Estimates, from a fitted model

For each compound: ML-estimated Debye temperature θ_D [K]; ML-estimated melting point [kelvin]
SrNi<sub>2</sub>Se<sub>2</sub>O 237, 1371
Cu1.74Bi0.26O 190, 1213
Yb<sub>3</sub>Ni 141, 860
Ir0.93Se0.05S1.95 325, 1607
Al0.01Ga0.99N 633, 2306
Tm2GeS5 (P21/c) 283, 1535
Mn<sub>2</sub>Si 554, 1528
Mg<sub>3</sub>Nb 415, 1226